# Predictions of a model fitted to DFT for possibly hypothetical materials (not calculations)

When Na6WN4 [P42/nmc] is calculated with ML-r2SCAN, the mean electron effective mass is 0.57 m_e. When TiRhPdAl [I-4m2] is calculated with ML-r2SCAN, the plasma frequency is 2.21 eV. When WReB2 [#109] is calculated with ML-r2SCAN, the plasma frequency is 5.55 eV. We ran ML-r2SCAN on a dilute As solute in aluminium (Al) [#194] and found that its heat of solution from its element is 0.74 eV. We ran ML-r2SCAN on the (0001) surface of MgFe2As2 [P-3m1] and found that its surface energy is 0.69 J/m2. We ran ML-r2SCAN on the (123) facet of Mg6In5Ag [#71] and found that its surface energy is 0.58 J/m2. We ran ML-r2SCAN+rVV10 on cubic LiZn(100) on β-WP2(010) (remark: this method failed a lab check) and found that its work of separation is 1.84 J/m². We ran ML-r2SCAN on La2PtCu3 [Pmm2] and found that its predicted band gap is 0.00 eV.